Compound & Space group & Method & Remark & Result \\
\hline
β-AlGaO$_3$/β-(Al$_x$In$_{1-x}$)$_2$O$_3$ (x = 0.75) heterojunction (substrate: β-Al$_{0.25}$Ga$_{1.75}$O$_3$($\bar{2}$01)) & - & an ML model of a dielectric-dependent hybrid + spin-orbit coupling & this method failed a lab check & barrier height for holes going from β-AlGaO$_3$ to β-Al$_{1.5}$In$_{0.5}$O$_3$ -0.16 eV \\
monoclinic Ag$_2$Zn$_2$TeO$_6$ & C2/m & ML-r2SCAN & - & shear modulus 23.0 GPa \\